Calculated results with some random noise added

approximate DFT-r2SCAN gives N_i diffusion in θ-Al2O3 (C2/m) (singly negative) a migration barrier (along [0 1 0]) of 1.08 eV.

approximate DFT-HSE06 gives Li on Mg's site next to Sc on Mg's site in MgO (Fm-3m) a binding energy (positive if they attract) (Fermi level at the conduction band's bottom) of 0.41 eV.

approximate DFT-HSE06 predicts that P_i diffusion in tetragonal SrTiO3 (I4/mcm) (net charge +5) has a migration barrier (in all three dimensions) of 2.62 eV.

approximate DFT-r2SCAN predicts that Ag_i diffusion in fluorite-type CaF2 (Fm-3m) (singly positive) (remark: r2SCAN's barrier changed by -0.33 eV from the smaller supercell to the larger, so it may not be converged in the cell's size) has a migration barrier (in all three dimensions) of 2.22 eV.

approximate DFT-HSE06 predicts that the Cl_C–O_i complex in 4H-SiC (P6_3mc) has a binding energy (positive if they attract) (Cl_C(+3) + O_i(0) → Cl_C–O_i(+3)) of 0.4 eV.

approximate DFT-HSE06 gives the B_N–B_N complex in h-BN a transition level above valence band (0/-1) of 4.7 eV.

approximate DFT-HSE06 predicts that Pd_i diffusion in bulk 2H-WS2 (P6_3/mmc) (net charge 0) has a migration barrier (within the (0 0 1) plane) of 0.79 eV.

approximate DFT-HSE06 predicts that the C_Si–In_Si complex in Si has a binding energy (positive if they attract) (Fermi level at the conduction band's bottom) of 0.74 eV.

approximate DFT-HSE06 predicts that F on O's site next to Ti on Hf's site in HfSiO4 (I41/amd) (remark: some electrons of F_O–Ti_Hf(-4) may be the host's own) has a transition level above valence band (-3/-4) of 6.87 eV.

approximate DFT-HSE06 gives the point defect Li_i in monoclinic HfO2 (P2_1/c) (remark: some electrons of Li_i(-1) may be the host's own) a transition level above valence band (+1/-1) of 5.94 eV.

approximate DFT-HSE06 gives the Si_Ge–Sn_Ge complex in Ge a binding energy (positive if they attract) (Fermi level at the valence band's top) of -0.2 eV.

approximate DFT-HSE06 predicts that C on O's site next to W on Hf's site in HfZrO4 (Pc) (an ordered alloy) has a transition level above valence band (-1/-2) of 5.37 eV.

approximate DFT-r2SCAN gives Cl_i diffusion in AlAs (singly negative) (remark: r2SCAN's barrier changed by -0.40 eV from the smaller supercell to the larger, so it may not be converged in the cell's size) a migration barrier (in all three dimensions) of 1.54 eV.

approximate DFT-HSE06 predicts that the O_N–H_i complex in AlN (remark: at or just beyond a band edge in HSE06) has a transition level above valence band (0/-2) of 5.71 eV.

approximate DFT-HSE06 predicts that the point defect N_O in ZnO (remark: the host may rearrange around N_O(+3)) has a transition level above valence band (+3/0) of 0.22 eV.

approximate DFT-r2SCAN gives diffusion of C-site Bi via C vacancies in diamond-cubic C (Fd-3m) (singly negative) (remark: r2SCAN's barrier changed by -0.99 eV from the smaller supercell to the larger, so it may not be converged in the cell's size) a migration barrier (in all three dimensions) of 10.24 eV.

approximate DFT-HSE06 gives B on Ge's site next to B on Si's site in zinc-blende SiGe (F-43m) (an ordered alloy) (remark: B_Si(-1) can rearrange into a lower defect) a binding energy (positive if they attract) (B_Ge(-1) + B_Si(-1) → B_Ge–B_Si(-2)) of -1.28 eV.

approximate DFT-r2SCAN gives diffusion of Y-site Sn via Y vacancies in rhombohedral YOF (R-3m) (doubly negative) a migration barrier (within the (0 0 1) plane) of 3.16 eV.

approximate DFT-HSE06 predicts that the Nb_Ti–H_i complex in rutile TiO2 (remark: sensitive to the host's soft mode) has a binding energy (positive if they attract) (between neutral defects) of -0.06 eV.

approximate DFT-HSE06 predicts that the Ge_Si–Cu_i complex in low quartz (SiO2) (remark: the host may rearrange around Ge_Si–Cu_i(-1); the host may rearrange around Cu_i(-1)) has a binding energy (positive if they attract) (Fermi level at the conduction band's bottom) of 1.39 eV.

approximate DFT-HSE06 predicts that the S_O–H_i complex in monoclinic Ga2O3 has a binding energy (positive if they attract) (S_O(+2) + H_i(+1) → S_O–H_i(+3)) of -0.27 eV.

approximate DFT-HSE06 gives W_i diffusion in rutile SnO2 (P4_2/mnm) (triply positive, unpaired electrons: 1) (remark: r2SCAN's barrier changed by +0.36 eV from the smaller supercell to the larger, so it may not be converged in the cell's size; In r2SCAN, at the lowest form, a mostly filled level lies 0.40 eV above the host's conduction edge, so with that method's gap the defect may not hold this charge there) a migration barrier (within the (0 0 1) plane) of 1.5 eV.

approximate DFT-r2SCAN gives Cr_i diffusion in bulk 2H-WSe2 (P6_3/mmc) (singly positive, unpaired electrons: 5) a migration barrier (within the (0 0 1) plane) of 0.85 eV.

approximate DFT-r2SCAN predicts that Ni_i diffusion in ZnTe (net charge 0) has a migration barrier (in all three dimensions) of 0.36 eV.

approximate DFT-HSE06 gives the Si_Y–H_i complex in cubic Y2O3 a binding energy (positive if they attract) (between neutral defects) of 3.63 eV.

approximate DFT-HSE06 predicts that the C_As–Si_Ga complex in GaAs has a binding energy (positive if they attract) (C_As(-1) + Si_Ga(+1) → C_As–Si_Ga(0)) of 0.49 eV.

approximate DFT-r2SCAN predicts that Ca_i diffusion in bulk 2H-MoS2 (P6_3/mmc) (doubly positive) (remark: r2SCAN's barrier changed by -0.28 eV from the smaller supercell to the larger, so it may not be converged in the cell's size) has a migration barrier (within the (0 0 1) plane) of 1.47 eV.

approximate DFT-HSE06 predicts that the C_O–N_O complex in monoclinic ZrO2 (P2_1/c) (remark: a level of C_O–N_O may be missing) has a transition level above valence band (+1/-3) of 3.48 eV.

approximate DFT-r2SCAN predicts that As_i diffusion in rhombohedral LiTaO3 (R3c) (net charge +5) (remark: The lowest form's or the saddle's largest moves, in the smaller cell and then in HSE06, add up to over 0.8 Å, so HSE06's value is less sure) has a migration barrier (in all three dimensions) of 3.24 eV.

approximate DFT-HSE06 predicts that the Zn_In–V_In complex in bixbyite In2O3 (Ia-3) (remark: Zn_In–v_In(-4) may not be converged) has a binding energy (positive if they attract) (Zn_In(-1) + v_In(-3) → Zn_In–v_In(-4)) of -1.06 eV.

approximate DFT-HSE06 gives the Si_In–Te_As complex in CuAu-I ordered In0.5Ga0.5As (P-4m2) (long-range-ordered alloy) a binding energy (positive if they attract) (Fermi level at the valence band's top) of -0.56 eV.

approximate DFT-HSE06 predicts that the Zn_Ga–V_Ga complex in GaSb has a binding energy (positive if they attract) (Zn_Ga(-1) + v_Ga(-1) → Zn_Ga–v_Ga(-2)) of -0.36 eV.